# A fitted model's guesses for known or invented materials (not first-principles results)

[ML-DFT-r2SCAN] crystalline W3Hf on amorphous Al2O3 with 7 O/nm² between them (remark: a learned potential made the glass; this method failed a lab check): gate electrode EWF = 4.30 eV
[ML-DFT-r2SCAN] a-Al2O3/crystalline AlRu interface, interfacial oxygen 7 nm⁻² (remark: a learned potential made the glass; this method failed a lab check): gate electrode EWF = 4.60 eV
[ML-DFT-r2SCAN] a-HfSiO4/NbCo interface (remark: a learned potential made the glass; this method failed a lab check): gate electrode EWF = 4.11 eV
[ML-DFT-r2SCAN] a-SiO2/Ru3Tc interface (remark: a learned potential made the glass; this method failed a lab check): gate electrode EWF = 4.32 eV
[ML-DFT-r2SCAN] a-Al2O3/crystalline CuMo interface (remark: a learned potential made the glass; this method failed a lab check): gate electrode EWF = 4.19 eV
[ML-DFT-r2SCAN] a-SiO2/W3Os interface (remark: a learned potential made the glass; this method failed a lab check): gate electrode EWF = 4.26 eV
[ML-DFT-r2SCAN] a-ZrO2/crystalline Hf3NbC4 interface (remark: a learned potential made the glass; this method failed a lab check): gate electrode EWF = 4.08 eV
[ML-DFT-r2SCAN] Ta3Mo on amorphous SiO2 (remark: a learned potential made the glass; this method failed a lab check): gate electrode EWF = 4.04 eV